Within ML-DFT-HSE06, monoclinic Nb2MgSrBaO8 (space group C2/m) is found to have an electronic permittivity of 3.78.
the PdCu3/InGaP2(110) metal-semiconductor junction was studied in ML-DFT-r2SCAN, where its interface energy equals 0.55 J/m².
Within ML-DFT-r2SCAN, glassy 69SiO2·14.9La2O3·16.1SrO (remark: a learned potential made the glass) is found to have a formation energy of -3.22 eV/atom.
Hf3TaMo4C8 (space group P63/mmc) was studied in ML-DFT-r2SCAN, where its bulk modulus equals 314 GPa.
Within ML-r²SCAN with HSE06's shift, glassy Si0.74Ta0.26O0.893N0.825 (remark: a learned potential made the glass; this method failed a lab check) is found to have a predicted Tauc gap of 3.63 eV.
Within an ML model of the study of a defect (r²SCAN, against HSE06's band edges), Mg-site Al in chalcopyrite magnesium germanium diphosphide (remark: further charges may be stable) is found to have a defect's formation energy in mid-gap, under the growth that favours it of 0.38 eV.
The (001) face of tetragonal Tl4Na2SeS2 (space group P4/nmm) was studied in ML-DFT-r2SCAN, where its ionization energy equals 4.08 eV.
Within ML-r²SCAN+rVV10, Lu2WSO8 (space group Pc) is found to have a mean electron effective mass of 3.8 m_e.